Surrogate-model predictions

surrogate HSE06 predicts that a substitutional Ga impurity at the N site next to a substitutional B impurity at the Al site in AlN (aluminum nitride) has a pairing energy for (B_{Al}–Ga_{N})⁴⁺ formed from B_{Al}⁰ + Ga_{N}⁴⁺ (isolated defects minus complex) of 2.58 eV.
ML-estimated HSE06 predicts that a substitutional N impurity at the O site next to a substitutional Fe impurity at the Hf site in monoclinic hafnia (P21/c, #14) has a pairing energy for neutral pair from neutral constituents (isolated defects minus complex) of 1.63 eV.
surrogate HSE06 gives a substitutional Ti impurity at the Ga site next to a substitutional Li impurity at the Ga site in GaAs (gallium arsenide) a pairing energy for (Li_{Ga}–Ti_{Ga})²⁻ formed from Li_{Ga}²⁻ + Ti_{Ga}⁰ (isolated defects minus complex) of 0.1 eV.
ML-predicted HSE06 gives an interstitial Ni atom next to a substitutional N impurity at the O site in ZnO (zinc oxide) a pairing energy for (N_{O}–Ni_{i})²⁺ formed from N_{O}⁰ + Ni_{i}²⁺ (isolated defects minus complex) of 0.49 eV.
ML-HSE06 predicts that an interstitial K atom next to substitutional Sn in cubic C (carbon) (Fd-3m, #227) has a pairing energy for n-type limit, E_F = E_c (isolated defects minus complex) of 0.3 eV.
ML-predicted HSE06 predicts that a substitutional W impurity at the In site next to a substitutional Lu impurity at the Ga site in monoclinic InGaZnO4 (IGZO) (P2/m, #10) (atomically ordered alloy) has a pairing energy for (Lu_{Ga}–W_{In})¹⁺ formed from Lu_{Ga}⁰ + W_{In}¹⁺ (isolated defects minus complex) of 0.12 eV.
ML-estimated HSE06 gives a substitutional Zr impurity at the Al site next to a substitutional Li impurity at the Al site in sapphire (aluminum oxide) a pairing energy for neutral pair from neutral constituents (isolated defects minus complex) of 5.89 eV.
ML-HSE06 gives an interstitial C atom next to a substitutional Se impurity at the O site in bixbyite indium(III) oxide a pairing energy for (Se_{O}–C_{i})⁴⁺ formed from Se_{O}⁰ + C_{i}⁴⁺ (isolated defects minus complex) of 0.13 eV.